# Properties predicted by machine learning for real and hypothetical materials (not calculations)

Ru (0001) deposited on β-NaFeO2-structured MgSiN₂ (100) was studied in ML-r2SCAN+rVV10 (remark: this method failed a lab check), where its ideal work of separation equals 2.56 J/m².
Within ML-r²SCAN, the interface between ZnPd and amorphous Al₂O₃ (remark: a learned potential made the glass) is found to have a work of separation W_sep without relaxation of 0.97 J/m².
KYO₂ (#166) was studied in ML-r2SCAN, quasi-harmonic to first order, where its α_V/3 at 300 K (r2SCAN) equals 12.9 ×10⁻⁶ K⁻¹.
Within ML-r²SCAN, Hf₂Pt₂C₃ (#59) is found to have a Drude plasma energy ħΩ_p of 3.85 eV.
Within ML-HSE, FrCsF₄ (#15) is found to have an estimated energy band gap of 3.89 eV.
Within ML-r2SCAN+rVV10, CuMgAlTe₃ (#14) (temperature: 300) is found to have a κ_L (avg., isotopically pure, 300 K, r2SCAN-BTE) of 2.59 W/mK.
Within ML-HSE, a S interstitial (Sᵢ) in LaScAs₆S₁₂ (#14) (remark: further charges may be stable) is found to have a (+/0) level relative to the valence band maximum of 0.46 eV.
Ce (001) deposited on scheelite-structured HfGeO₄ (112) was studied in ML-r2SCAN+rVV10 with HSE06 band edges, where its φ_Bn equals 1.87 eV.
Within ML-r²SCAN, RhAs₅ (#65) is found to have an enthalpy of formation of -0.13 eV atom⁻¹.
Within ML-r²SCAN, SrAlSn₂ (#15) is found to have an estimated energy band gap of 0.00 eV.
the (102̄) Ti₅NbN₃ surface (#12) was studied in ML-r²SCAN, where its workfunction equals 3.53 eV.
Within ML-r2SCAN+rVV10, bilayer CuGa2NH2Cl (remark: this method failed a lab check) is found to have a W_sep of 0.323 J/m².